Surrogate-model predictions for materials that may not exist.

Within ML-HSE06 hybrid DFT, Na<sub>8</sub>Sr<sub>4</sub>CaMg<sub>3</sub>Sb<sub>8</sub> in C2 is found to have a predicted band gap of 1.6 eV.